Si0.6875Ge0.1875Sn0.125/SiGe (40.625% Ge) heterojunction on a (001) Si0.75Ge0.25 substrate; ML-HSE06+SOC (remark: this method failed a lab check); electron barrier from the first layer into the second 0.10 eV